Estimates, from a fitted model

ML-estimated bulk modulus [GPa]:
CuIn2Se4 is 38.0
K3Ca2Si2SbO10 is 74
SmGe2Pd2 is 116
Fe0.8Ni0.2Sb2 is 96
NdFe3.94Zn0.06As12 is 124
Al0.6Ga0.4PO4 is 33.6
Mg3Ge2Ru is 80
CdAlH5 is 21.5
BaCu6 is 73
SmSi9N13 is 190
Nd4Ta3Cr3O18 is 175
TmRu4As12 is 136
cubic Na(CoGe3)4 (#204) is 107
H9Rb2Re is 14.6
Cr2InC is 165
Rb2SeI6 is 13.6